## Y10TaIn6W (C2)
ML-r²SCAN results
bulk elastic modulus: 63 GPa